| Compound | Symmetry | Functional | Static electronic birefringence |
|---|---|---|---|
| Ca2PaPuO8 | P2/m | ML-r2SCAN shifted to the HSE06 gap | 0.224 |
| Sr2Al2S5 | P1 | ML-r2SCAN+rVV10 shifted to the HSE06 gap | 0.033 |
| TlAcTe2O7 | P4/mmm | ML-r2SCAN+U shifted to the HSE06 gap | 0.059 |
| YInSiCl6 | P312 | ML-r2SCAN+rVV10 shifted to the HSE06 gap | 0.035 |
| Ba2Ca(BO3)2 | R-3m | ML-r2SCAN shifted to the HSE06 gap | 0.091 |
| TlNa2AuO2 | Pnnm | ML-r2SCAN shifted to the HSE06 gap | 0.179 |
| Ba2ZnSe3 | Pnma | ML-r2SCAN+rVV10 shifted to the HSE06 gap | 0.034 |
| Li2CrNb(PBr4)2(BrH)2 | P-1 | ML-r2SCAN+U shifted to the HSE06 gap | 0.105 |
| Nd8Fe7RhO24 | P63/mmc | ML-r2SCAN+rVV10 shifted to the HSE06 gap | 0.050 |
| Li4Co7(PO4)6 | P4mm | ML-r2SCAN+U shifted to the HSE06 gap | 0.0123 |
| Na13Sm3Pd2Cl30 | P2/m | ML-r2SCAN+rVV10 shifted to the HSE06 gap | 0.032 |
| Rb3YTa2O8 | P-3m1 | ML-r2SCAN shifted to the HSE06 gap | 0.055 |
| SrRh2O4 | Pnnm | ML-r2SCAN shifted to the HSE06 gap | 0.208 |
| Li2Al4Si6Ni3O22 | P-1 | ML-r2SCAN+U shifted to the HSE06 gap | 0.0207 |
| Ca3La3CuAg2Se3S6 | Cmcm | ML-r2SCAN shifted to the HSE06 gap | 0.051 |
| CsLuMgSe3 | Cmcm | ML-r2SCAN+rVV10 shifted to the HSE06 gap | 0.092 |
| C10H10Ca2O8Se2 | P21/c | ML-r2SCAN+rVV10 shifted to the HSE06 gap | 0.213 |
| ZrCrTiO6 | Cmmm | ML-r2SCAN+U shifted to the HSE06 gap | 0.163 |
| stannane (SnH4) | C2/c | ML-r2SCAN shifted to the HSE06 gap | 0.0228 |
| Sm3TiB6Te2Cl3O18 | C2 | ML-r2SCAN shifted to the HSE06 gap | 0.089 |
| Ag3SbTe3 | R-3 | ML-r2SCAN shifted to the HSE06 gap with spin–orbit coupling | 0.43 |
| YBiS3 | R3c | ML-r2SCAN shifted to the HSE06 gap with spin–orbit coupling | 0.057 |
| B12H19I3S2O | P1 | ML-r2SCAN+rVV10 shifted to the HSE06 gap | 0.100 |
| Pb3SO6 | P21/c | ML-r2SCAN+rVV10 shifted to the HSE06 gap | 0.030 |